Estimates, from a fitted model

Columns: ML-estimated Debye temperature [K]; ML-estimated thermal conductivity [W m⁻¹ K⁻¹]
NaI0.4Br0.6: 189, 1.31
CuIn6S9: 256, 2.45
Mo5P0.12B2.88: 567, 31.4
Hf5V4O: 246, 7.9
CaPt4Sn: 233, 10.4
CsBa3RuO6: 249, 1.07
LaCa3Ru4O12: 478, 2.58
NbMn3: 410, 10.6
LaPt2As2: 236, 12.9
YbO3: 348, 3.10
Li3TaZn2O6: 465, 1.90
HfIrZn: 258, 12.4
CsLa2Na3Te5: 156, 0.66
Zn2Sn: 250, 51
BaCo2 (Fd-3m, no. 227): 177, 8.6
Na0.6CoO1.94S0.06: 413, 5.7
Ni0.85V2Se3.96S0.04: 275, 2.44
Hg3As2: 130, 2.28
La11Pd4Tl9: 170, 4.26
Na3GdAl2Br12: 139, 0.65
HfCuSb2: 246, 18.7
CeMgCu4: 273, 20.6
Bi1.75Pb0.25Pd: 154, 14.0
LuHgBi: 152, 2.54
Ba5Zn2Ag: 127, 2.50
RbFeHfTe3: 147, 0.78
Lu0.7Sc0.3MnSi: 365, 3.47
Ba0.67Sr0.33Pb3 (P6_3/mmc, no. 194): 128, 9.6
MgHf2: 265, 20.0
La2Y5In9: 223, 7.2
Gd3Pt: 160, 3.31
YbOs4P12: 472, 7.5